Surrogate-model predictions

monoclinic HfO2 [P21/c], interstitial C next to interstitial Li
functional: estimated hybrid DFT (HSE06)
binding energy (positive if bound) for (C_i–Li_i)^{+5} from C_i^{+4} + Li_i^{+1}: -0.58 eV